These calculated values have been blurred a little, so none is exact.

The short answer is that the approximate DFT (r2SCAN) minimum energy found with respect to the nearest pair for charge +1 and defect–defect distance 3.61 Å for a P-for-C substitution neighboring a Ti-for-Si substitution (P_C–Ti_Si) in 4H-carborundum is about 0.4 eV.
Evaluating the minimum energy found with respect to the nearest pair for charge 0 and defect–defect distance 3.9 Å for C on N's site next to P on Si's site in Si2N2O (Cmc21) with approximate DFT (r2SCAN) gives about 1.2 eV.
As for a C-for-O substitution neighboring a Mo-for-In substitution (C_O–Mo_In) in bixbyite indium sesquioxide (No. 206) (remark: a level of C_O–Mo_In may be missing), the minimum energy found with respect to the nearest pair for charge +1 and defect–defect distance 4.28 Å with approximate DFT (r2SCAN) comes out at about 2.25 eV.
In the approximate DFT (r2SCAN) description of a B-for-Si substitution neighboring a S-for-C substitution (B_Si–S_C) in 4H-carborundum (No. 186), the minimum energy found with respect to the nearest pair for charge +1 and defect–defect distance 3.61 Å is 1.58 eV.
The minimum energy found with respect to the nearest pair for charge +2 and defect–defect distance 4.36 Å that approximate DFT (r2SCAN) assigns to an O-for-C substitution neighboring a C vacancy (O_C–V_C) in 4H-carborundum is 1.2 eV.
Here the minimum energy found with respect to the nearest pair for charge 0 and defect–defect distance 5.45 Å for an Al substitutional neighboring a N substitutional (Al_Si–N_Si) in diamond cubic elemental silicon (No. 227) is given by approximate DFT (r2SCAN) as about 1.3 eV.
Our approximate DFT (r2SCAN) estimate of the minimum energy found with respect to the nearest pair for charge -2 and defect–defect distance 4.5 Å for Mg on Ga's site next to Zn on Ga's site in wurtzite GaN (P63mc) is -0.29 eV.
